Learned estimates of DFT results for known or invented materials (not simulated directly).

- O-terminated PtCoO2 (0001)/Zn (0001) interface: ML-r2SCAN+rVV10 (remark: this method failed a lab check) work of separation 2.41 J/m²
- Rh(111) on SnO2(101) (rutile structure): ML-r2SCAN+rVV10 (remark: this method failed a lab check) work of separation 2.14 J/m²
- YB6 (111)/RuAl (110) interface: ML-r2SCAN+rVV10 (remark: this method failed a lab check) work of separation 2.88 J/m²
- Be(0001) on Mo2B(101) (CuAl2 structure): ML-r2SCAN+rVV10 (remark: this method failed a lab check) work of separation 4.06 J/m²
- RuB2 (210)/Au (111) interface: ML-r2SCAN+rVV10 (remark: this method failed a lab check) work of separation 2.53 J/m²
- SnO2 (110)/In (101) interface: ML-r2SCAN+rVV10 (remark: this method failed a lab check) work of separation 1.33 J/m²
- LiAlO2 (100)/Tl (0001) interface: ML-r2SCAN+rVV10 (remark: this method failed a lab check) work of separation 0.35 J/m²
- Mo-terminated MoB2 (0001)/Pt (111) interface: ML-r2SCAN+rVV10 (remark: this method failed a lab check) work of separation 5.57 J/m²